Surrogate-model predictions

With estimated r2SCAN+rVV10, we obtain for Pm-3m NbIr3(100) on Fm-3m TaC(100) a work of separation per unit area of 3.83 J m⁻².